Machine-learning estimates, not calculations

According to ML-predicted r2SCAN+rVV10, tetragonal WSi2(110)/body-centered cubic K(100) has a separation work of 1.2 J m-2.
According to ML-predicted r2SCAN+rVV10, hexagonal SrPd5(10-10)/tetragonal BaMoO4(001) (remark: this method failed a lab check: work of separation) has a separation work of 0.89 J m-2.